Predictions of a model fitted to DFT for materials that may not exist:

| formula | symmetry | functional | Debye temperature from the first moment of the phonon density of states [K] |
|---|---|---|---|
| Ba6Sr7F26 | Immm | ML-r²SCAN | 381 |
| V2Cu3H3O3F9 | Cm | ML-r2SCAN+U | 971 |